None of the values below was calculated or measured; each is a machine-learned estimate of what the named method would yield. Some random noise has been added.

For the separation energy per unit area (after relaxation, impurity kept on the side that minimizes the energy) for the Pb (001)/molybdenum disilicide-structured WSi2 (110) stack with 11.3 Cl atoms per square nanometre between the layers (remark: this method has passed no lab check, and failed one on pairs that react), the estimated r2SCAN+rVV10 value is about 1.13 J/m2.
The binding energy of the complex (neutral defects, isolated defects minus complex) obtained with estimated HSE06 for a $\mathrm{Nb_{Ge}}$-$\mathrm{Ti_{i}}$ pair in Ge is 1.78 eV.
With estimated HSE06, the E<sub>bind</sub> (energy released on pairing) for neutral defects for a pair made of magnesium on a lattice site and oxygen on a lattice site in diamond-cubic Ge is about 2.8 eV.
Estimated Eb (isolated defects minus complex) for neutral pair from neutral constituents for the Fe_W–Cl_i center in 2H-tungsten diselenide (estimated HSE06): about 1.27 eV.
For Ta at an interstitial site added to a cluster of four C substituted next to a vacancy in diamond cubic Si (Fd-3m) (remark: all defects neutral), the incremental interstitial binding energy at the estimated HSE06 level of theory is about 4.4 eV.
Checked the estimated r²SCAN segregation energy (final minus initial energy as the dopant leaves the semiconductor interior for the best interface site) for Bi substituting for Si at the Si (110) face beneath a layer of Nb3Rh (remark: an idealized interface) and got -1.5 eV.
Result for one B atom in an interstitial position at the interface of Al2Hf2O7 on Si (001) (remark: an idealized interface; a learned potential made the glass), estimated r²SCAN level, bulk-to-interface segregation energy: -1.7 eV.
The estimated HSE06 prediction for the binding energy (positive if they attract) (between neutral defects) of a substitutional Zn impurity paired with a substitutional Zr impurity in Si-I is 1.5 eV.
For Na substituting for B complexed with a N monovacancy in c-boron nitride, the binding energy (positive means attraction) for neutral defects expected from estimated HSE06 is 7.1 eV.
For the sequential binding energy (energy with which the preformed neutral cluster holds one further neutral interstitial) for the complex formed when an extra Hf atom between lattice sites joins the Si2V cluster in diamond-cubic Ge, the estimated HSE06 value is 3.4 eV.
The work of separation (relaxed separated slabs minus the joined interface, per unit area, with the impurity on its preferred side) obtained with estimated r²SCAN for Pt (001) in contact with Re-terminated rhenium diboride-structured ReB2 (0001) across an interface containing O at a coverage of 1/3 ML (remark: not checked against measurements) is 2.6 J/m2.
The estimated r²SCAN value of the solute segregation energy (energy with the dopant at its preferred interface site less that with it in the semiconductor) for interstitial Sc at the interface that Ge (001) forms with PrYO3 (remark: an idealized interface; a learned potential made the glass) is -4.0 eV.
Using estimated HSE06, we find that the binding energy (positive if they attract) (between neutral defects) for the N–Fe complex (N$_{\mathrm{O}}$–Fe$_{\mathrm{i}}$) in cubic scandium(III) oxide (Ia$\bar{3}$) is 4.2 eV.
For the dopant segregation energy for Cl at an interstitial site at the interface between Ti3Sb and SiGe (001) (remark: an idealized interface), the estimated r²SCAN value is -4.2 eV.
This section concerns the ErSi/Ge (001) heterointerface hosting one Cr atom in an interstitial position (remark: an idealized interface), whose segregation energy in estimated r²SCAN is -1.96 eV.
